Estimates from a network trained on simulations for possibly hypothetical materials (not simulated directly).

Formula	Space group	Method	Remark	Result
Hg solute in hcp Co at 850 K	-	ML-r2SCAN	-	grain boundary segregation free energy -0.62 eV
Cs2IrOCl5	Cmcm, No. 63	ML-r2SCAN+rVV10	-	mh* 8.3 m_0
Cu6Ni	R-3, No. 148	ML-r2SCAN	-	bare plasma frequency ωpl 6.60 eV
CoPt(101)/Ba4As2O(001) interface	-	ML-r2SCAN+rVV10 with HSE06 band edges	this method failed a lab check	electron injection barrier 0.16 eV
melt-quenched amorphous SbS (atomic ratio Sb:S = 39:61)	-	ML-r2SCAN+D3	a learned potential made the glass	energy of formation -0.22 eV/atom
WRh3 on GaSb(001)	-	ML-r2SCAN with HSE06 band edges	this method failed a lab check	electron injection barrier 0.49 eV
Lu2Nd12P7	P-6, No. 174	ML-r2SCAN	-	incompressibility 67 GPa
(1 1 1)-oriented CaY3CuIn3Si4 surface	C2/m, No. 12	ML-r2SCAN	-	surface formation energy 0.94 J m-2